Learned estimates of DFT results for materials that may not exist (not simulated directly):

V in Ir at 600 K by ML-r²SCAN => intergranular segregation free energy -0.1 eV